Machine-learning estimates for possibly hypothetical materials (not simulated directly)

[ML-r2SCAN+rVV10 with HSE06 band edges] monolayer ZrNCl on TiS2 (remark: this method failed a lab check): n-SBH = 1.37 eV
[ML-r2SCAN+rVV10 with HSE06 band edges] monolayer α-In2Se3 (octahedral In down) on In(101) (remark: this method failed a lab check): n-SBH = -0.55 eV
[ML-r2SCAN+rVV10 with HSE06 band edges] 1T-TaSe2/1L-GeS contact (remark: this method failed a lab check): n-SBH = 1.81 eV
[ML-r2SCAN+rVV10 with HSE06 band edges] Sn(101)/1L-GeSe contact (remark: this method failed a lab check): n-SBH = 0.93 eV
[ML-r2SCAN+rVV10 with HSE06 band edges] MoSi2(110)/1L-PtS2 contact (remark: this method failed a lab check): n-SBH = 1.01 eV
[ML-r2SCAN+rVV10 with HSE06 band edges] Cu(110)/1L-GeSe contact (remark: this method failed a lab check): n-SBH = 0.86 eV
[ML-r2SCAN+rVV10 with HSE06 band edges] RhTe2/1L-WS2 contact (remark: this method failed a lab check): n-SBH = 1.12 eV
[ML-r2SCAN+rVV10 with HSE06 band edges] MoSi2(110)/1L-Sb2Te3 contact (remark: this method failed a lab check): n-SBH = -0.24 eV
[ML-r2SCAN+rVV10 with HSE06 band edges] Al(111)/1L-GeS contact (remark: this method failed a lab check): n-SBH = 0.90 eV
[ML-r2SCAN+rVV10 with HSE06 band edges] Td-WTe2/1L-Bi2Te3 contact (remark: this method failed a lab check): n-SBH = -0.25 eV
[ML-r2SCAN+rVV10 with HSE06 band edges] Nb2CS2/1L-WSSe (Se side down) contact (remark: this method failed a lab check): n-SBH = 1.97 eV
[ML-r2SCAN+rVV10 with HSE06 band edges] Sb(01-12)/1L-ZrSe2 contact (remark: this method failed a lab check): n-SBH = 0.23 eV
[ML-r2SCAN+rVV10 with HSE06 band edges] Co(0001)/1L-WSi2N4 contact (remark: this method failed a lab check): n-SBH = 1.01 eV
[ML-r2SCAN+rVV10 with HSE06 band edges] monolayer MoSSe (S side down) on IrO2(110) (remark: this method failed a lab check): n-SBH = 1.15 eV
[ML-r2SCAN+rVV10 with HSE06 band edges] monolayer SnSe on HfSiS (remark: this method failed a lab check): n-SBH = 1.30 eV
[ML-r2SCAN+rVV10 with HSE06 band edges] RuO2(110)/1L-PtS2 contact (remark: this method failed a lab check): n-SBH = 1.32 eV